A fitted model's guesses

| crystal | symmetry | case | method | remark | result |
|---|---|---|---|---|---|
| monoclinic Sm$_{4}$Fe$_{2}$Si$_{2}$Sn$_{2}$O$_{17}$ | C2/m | - | ML-HSE | 4f levels left out | estimated band gap 3.84 eV |
| ScTaO$_{4}$(010)/InAs(110) interface | - | - | ML-r2SCAN+rVV10 with HSE06 band edges | - | valence offset (film less substrate) -3.15 eV |
| amorphous Nb$_{0.58}$Zr$_{0.42}$O$_{2.29}$ | - | - | ML-r2SCAN+rVV10 | a learned potential made the glass | formation energy -3.16 eV/atom |
| monoclinic Ba$_{3}$YMo$_{2}$O$_{9}$ (barium yttrium molybdenum oxide) | C2/m | - | ML-r2SCAN+U | - | hole mass 3.8 m_e |
| triclinic Ti$_{2}$Si$_{3}$Ge$_{5}$Te$_{9}$Se$_{6}$ | P$\bar{1}$ | - | ML-r2SCAN+rVV10 | - | formation energy -0.37 eV/atom |
| La4Sb2N | I4/mmm | neutral N vacancy, N-rich | ML-r²SCAN | - | formation energy 3.26 eV |
| hexagonal Zr | P6$_{3}$/mmc | dilute Sc dopant | ML-r²SCAN | - | heat of solution from its element -0.02 eV |
| Ba2YSbO6 | P21/c | W on Sb's site | ML-HSE | further charges may be stable | transition level above valence band (0/-1) 4.49 eV |
| SnS monolayer/Sb(0001) | - | - | ML-r2SCAN+rVV10 | - | unrelaxed work of separation 0.35 J/m² |
| orthorhombic Sb$_{2}$S$_{3}$ | Pnma | - | an ML model of an optimally tuned hybrid with spin-orbit coupling | - | estimated band gap 1.78 eV |
| amorphous Bi55Nb42Zr3 oxide | - | - | ML-r²SCAN | a learned potential made the glass | static dielectric constant 28.5 |
| tetragonal MgHgZn$_{2}$Se$_{4}$ (magnesium mercury zinc selenide) | I$\bar{4}$2m | fluorine interstitial | an ML model of the study of a defect (r2SCAN+rVV10, against HSE06's band edges) | further charges may be stable | defect's formation energy in mid-gap, under the growth that favours it 1.62 eV |